Machine-learning estimates, not calculations

Interstitial Sc (Sc_i) diffusion in MoS2 (P63/mmc) (bulk 2H, +3 charge state) was studied in surrogate HSE06, where its migration barrier equals 1.33 eV. Within estimated HSE06, the B–Hf complex (B_Hf–Hf_i) in baddeleyite-type HfO2 is found to have an Eb (energy cost of separating the pair) for B_Hf (q = -1) + Hf_i (q = 0) → (B_Hf–Hf_i) (q = -1) of 3.16 eV. The As–Cl complex (As_Si–Cl_i) in 3C-SiC (F-43m) was studied in surrogate HSE06, where its Eb (energy cost of separating the pair) for As_Si (q = +1) + Cl_i (q = -1) → (As_Si–Cl_i) (q = 0) equals 0.54 eV. Ni on Ga's site next to interstitial Fe in wurtzite GaN (P63mc) was studied in ML-HSE06, where its Eb (energy cost of separating the pair) for neutral defects equals 2.75 eV. Ru migration by the interstitial mechanism in ZrO2 (P42/nmc) (tetragonal, charge +1) was studied in surrogate r2SCAN, where its migration barrier equals 2.22 eV. The Se–Te complex (Se_O–Te_O) in α-Al2O3 was studied in surrogate HSE06 (remark: shallow levels aren't counted), where its (0/1+) thermodynamic transition level below the conduction band edge equals 5.62 eV. Within ML-HSE06, Be on Si's site next to Sb on Si's site in diamond cubic Si (Fd-3m) is found to have an Eb (energy cost of separating the pair) for Be_Si (q = -2) + Sb_Si (q = +1) → (Be_Si–Sb_Si) (q = -1) of 1.14 eV. Within ML-estimated HSE06, the Al–N complex (Al_Ga–N_O) in monoclinic Ga2O3 (remark: shallow levels aren't counted) is found to have a (1−/0) thermodynamic transition level above the valence band edge of 2.51 eV.